Estimated by a model fitted to DFT

Crystal & Method & Remark & Interfacial work of separation [J/m^2] \\
\hline
orthorhombic Pt₂Ge₃(100) deposited on L12 TmIn₃(100) & surrogate r2SCAN+rVV10 & - & 2.5 \\
In(101) on IrO2(100) (rutile structure) & surrogate r2SCAN+rVV10 & this method has passed no lab check, and failed one on pairs that react & 2.5 \\
cubic SrTiO₃(100) deposited on PuBr3-type DyCl₃(001) & surrogate r2SCAN+rVV10 & - & 0.4 \\
trigonal BaMg₂Sb₂(0001) deposited on tetragonal AlGaAs₂(100) [zincblende (110)] & surrogate r2SCAN+rVV10 & - & 0.8 \\